Q: What does ML-r2SCAN with HSE06's shift give for amorphous Hf-Ge-Si-Se (23 at.% Ge, 22 at.% Si and 5 at.% Se, balance Hf) (remark: a learned potential made the glass; this method failed a lab check)?
A: The estimated Tauc band gap is 2.6 eV.

Q: What does ML-r2SCAN with HSE06's shift give for amorphous Ge-S-As-Ga (26 at.% S, 25 at.% As and 19 at.% Ga, balance Ge) (remark: a learned potential made the glass; this method failed a lab check)?
A: The estimated Tauc band gap is 0.8 eV.